These calculated values have been blurred a little, so none is exact

With approximate HSE06, we obtain for a complex of Sc in place of one Hf atom and Sn on the Hf site in monoclinic HfO2 a transition level above valence band (+2/0) of 0.56 eV.
With approximate HSE06, we obtain for the nearest-neighbour configuration of Ta occupying one Hf site and the Hf monovacancy in HfZrO4 (Pc) (an ordered alloy) (remark: Ta_Hf–v_Hf(-4) may not be converged) a -3/-4 thermodynamic level (from VBM) of 4.95 eV.
Calculations on an extra N atom between lattice sites in the first coordination shell of N at an interstitial site in 4H-SiC (P63mc) with approximate HSE06 (remark: the host may rearrange around N_i–N_i(+2)) yield a (+2/0) level measured from the valence band maximum of 1.62 eV.
Calculations on Mg at an Al site beside substitutional Mg on the Al sublattice in theta-Al2O3 (C2/m) with approximate HSE06 yield an energy of the -1/-2 transition above the valence band top of 1.05 eV.